{"compound": "InNpCl6", "space_group": "P-31m", "method": "ML-r2SCAN+U+rVV10 shifted to the HSE06 gap", "refractive index n (λ → ∞)": 1.91}